formula & symmetry & system & method & remark & result \\
\hline
KInHfTeSe$_{6}$ & P312, no. 149 & - & ML-r2SCAN+rVV10 & - & estimated electronic band gap 1.29 eV \\
AlHfVO$_{6}$ & P2$_{1}$/c, no. 14 & - & ML-r2SCAN meta-GGA & without LO-TO splitting & highest optical phonon frequency at Γ 889 cm-1 \\
La$_{2}$ZnO$_{4}$ & Cmce, no. 64 & - & ML-r2SCAN meta-GGA & - & electron band mass 0.66 m₀ \\
La2Sb on diamond(001) & - & - & ML-r2SCAN with HSE06 band edges & this method failed a lab check & E$_{c}$ − E$_{F}$ at the interface 4.23 eV \\
Si$_{0.0625}$Ge$_{0.84375}$Sn$_{0.09375}$/Si heterojunction grown on Si$_{0.125}$Ge$_{0.875}$(110) & - & - & ML-HSE06 + SOC & this method failed a lab check & conduction band lineup (Si measured from Si$_{0.0625}$Ge$_{0.84375}$Sn$_{0.09375}$) -0.31 eV \\
potassium hexafluorohafnate (K$_{2}$HfF$_{6}$) & Fm-3m, no. 225 & (331) surface, from the bulk band edges & ML-r2SCAN meta-GGA & - & ionization energy 9.30 eV \\
Pm-3m ScAl3(110) on Fm-3m KBr(110) & - & - & ML-r2SCAN+rVV10 with HSE06 band edges & this method failed a lab check & E$_{c}$ − E$_{F}$ at the interface 1.19 eV \\
Fe2Ni3CuAl6 & P4/mmm & (106) surface & ML-r2SCAN meta-GGA & - & surface energy σ 1.87 J/m^2 \\
Mn$_{2}$BiSbCl$_{8}$ & P2$_{1}$/c, no. 14 & - & ML-r2SCAN meta-GGA & - & bulk elastic modulus 18.3 GPa \\
hafnium(IV) nitride (Hf$_{3}$N$_{4}$) & Pnma, no. 62 & (100) surface & ML-r2SCAN meta-GGA & - & ionization energy 5.65 eV \\
Cd(0001) on BaF2(111) (fluorite structure) & - & - & ML-r2SCAN+rVV10 with HSE06 band edges & - & E$_{c}$ − E$_{F}$ at the interface 3.18 eV \\
sodium amide (NaNH$_{2}$) & Fddd, no. 70 & N hopping between interstitial positions, path: the easiest & ML-r2SCAN on a learned potential's paths & - & migration barrier 0.54 eV \\
PtO$_{2}$N$_{2}$ & R-3m, no. 166 & H interstitial (H$_{\mathrm{i}}$) & ML-DD-RSH-CAM & further charges may be stable & trap level E$_{t}$ − E$_{v}$ (−/0) 3.56 eV \\
YCd2P2 & P-3m1 & - & ML-r2SCAN meta-GGA & - & ħω_p 3.92 eV \\
CaIn2SiAs2S & C2 & - & ML-HSE06, on the structure from r2SCANh & - & high-frequency dielectric constant (HSE06) 10.6 \\
(011)-oriented Zn$_{2}$TiSe$_{4}$ surface & Fddd, no. 70 & - & ML-r2SCAN meta-GGA & - & surface energy σ 0.23 J/m^2 \\
SnIrS$_{4}$ & P2/m, no. 10 & - & ML-r2SCAN+rVV10 & - & formation energy per atom -0.42 eV/atom \\
Na$_{6}$CoSe$_{4}$ & P6$_{3}$mc, no. 186 & - & ML-r2SCAN and HSE06 & - & optical dielectric constant 3.94 \\
Pm-3m TmAu(110) on Pnma CoB(110) & - & - & ML-r2SCAN+rVV10 & this method failed a lab check & work of separation per unit area 3.53 J/m^2 \\
Ru(11-20) contact to ML MoSSe (Se side down) & - & - & ML-r2SCAN+rVV10 with HSE06 band edges & this method failed a lab check & E$_{c}$ − E$_{F}$ at the interface 1.02 eV \\
Cu$_{2}$NiO$_{3}$ & I-4, no. 82 & - & ML-r2SCAN+U & - & electron band mass 2.9 m₀ \\
amorphous SiO$_{2}$–HfO$_{2}$ dielectric stack incorporating a layer of Tm–Pa–O with cation fractions of 75% Tm and 25% Pa & - & - & ML-r2SCAN meta-GGA & a learned potential made the glass; this method failed a lab check; the HfO2 is largely crystalline & shift in threshold voltage -0.142 V \\
amorphous Hf69Lu31 oxynitride with 73% N & - & - & ML-r2SCAN+rVV10 & a learned potential made the glass & formation energy per atom -2.27 eV/atom \\
YSiAlO$_{x}$ glass (Y:Si:Al = 47:34:19) & - & - & an ML model of a learned potential & - & ρ 3.90 g cm⁻³ \\